These calculated values have been blurred a little, so none is exact

At the approximate HSE level, the F-vacancy pair (F_O–Va_Sn) in rutile SnO2 in P4_2/mnm (remark: F_O–v_Sn can rearrange into a lower defect; v_Sn can rearrange into a lower defect) shows a binding energy (positive if they attract) (F_O(+1) + v_Sn(-3) → F_O–v_Sn(-2)) of 2.15 eV.